Surrogate-model predictions

Compound; Method; Remark; Result
P63/mcm Nb5N6(10-12) on Pmmn Cu3Ge(100); ML-predicted r2SCAN+rVV10; -; ideal work of separation (W_sep) 1.8 J m-2
NiSb2(010)/Ag2BaS2(0001); ML-predicted r2SCAN+rVV10; this method failed a lab check: work of separation; ideal work of separation (W_sep) 0.74 J m-2
Tc(10-10)/TiGa3(112); ML-predicted r2SCAN+rVV10; -; ideal work of separation (W_sep) 3.88 J m-2
Pm-3m BaZrO3(110) on Fm-3m Li2O(111); ML-predicted r2SCAN+rVV10; -; ideal work of separation (W_sep) 0.48 J m-2
Fm-3m Cu(110) on Fm-3m SrO(100); ML-predicted r2SCAN+rVV10; this method failed a lab check: work of separation; ideal work of separation (W_sep) 1.42 J m-2
Al(110)/Pt(100); ML-predicted r2SCAN+rVV10; -; ideal work of separation (W_sep) 4.8 J m-2
Ti2AlC(0001)/YSb(100); ML-predicted r2SCAN+rVV10; -; ideal work of separation (W_sep) 2.5 J m-2
P63/mmc La(0001) on Cmc21 WP2(021); ML-predicted r2SCAN+rVV10; -; ideal work of separation (W_sep) 3.23 J m-2
fcc Co(111)/hexagonal ZnS(0001)A; ML-predicted r2SCAN+rVV10; this method failed a lab check: work of separation; ideal work of separation (W_sep) 1.53 J m-2
CaI2(0001)/SrTiO3(100); ML-predicted r2SCAN+rVV10; -; ideal work of separation (W_sep) 0.29 J m-2
BiOCl(001)/WS2(0001); ML-predicted r2SCAN+rVV10; -; ideal work of separation (W_sep) 0.25 J m-2
CuAu(101) on an AlPO4(10−12) substrate; ML-predicted r2SCAN+rVV10; this method failed a lab check: a work of adhesion's change between two substrates; separation work 0.58 J m-2
P-6m2 MoC(10-10) on Pm-3m NbRh3(110); ML-predicted r2SCAN+rVV10; -; ideal work of separation (W_sep) 4.97 J m-2
TiAl(101)/RuSb2(101); ML-predicted r2SCAN+rVV10; this method failed a lab check: work of separation; ideal work of separation (W_sep) 2.73 J m-2
ZrSiSe(001)/WC(10-10); ML-predicted r2SCAN+rVV10; -; ideal work of separation (W_sep) 0.42 J m-2
Ca(001) on W2C(111) (ζ-Fe2N structure); ML-predicted r2SCAN+rVV10; this method has passed no lab check, and failed one on pairs that react; separation work 2.4 J m-2
YNi2(110)/Zn(0001); ML-predicted r2SCAN+rVV10; -; ideal work of separation (W_sep) 2.78 J m-2
Hf5Si3(10-10)/tetragonal YSi2(001); ML-predicted r2SCAN+rVV10; -; ideal work of separation (W_sep) 3.44 J m-2
Pt(001) on Ni2B(112) (CuAl2 structure); ML-predicted r2SCAN+rVV10; this method has passed no lab check, and failed one on pairs that react; separation work 4.27 J m-2
Pt(111) on a BaWO4(101) substrate; ML-predicted r2SCAN+rVV10; this method failed a lab check: a work of adhesion's change between two substrates; separation work 0.63 J m-2
K2SiF6(110)/CaTiO3(001); ML-predicted r2SCAN+rVV10; -; ideal work of separation (W_sep) 0.51 J m-2
Pm-3m LaPd3(111) on Pm-3m YB6(111); ML-predicted r2SCAN+rVV10; -; ideal work of separation (W_sep) 3.03 J m-2
Cu2CdSiTe4(001)/cubic SrZrO3(110); ML-predicted r2SCAN+rVV10; -; ideal work of separation (W_sep) 0.65 J m-2
ThSe(100)/Ir3Ge7(110); ML-predicted r2SCAN+rVV10; -; ideal work of separation (W_sep) 2.07 J m-2